Learned estimates of DFT results for real and hypothetical materials

C₁₀H₁₄N₂O₂S (P1̄)
functional: ML-DD-RSH-CAM with spin-orbit coupling
estimated energy band gap: 6.03 eV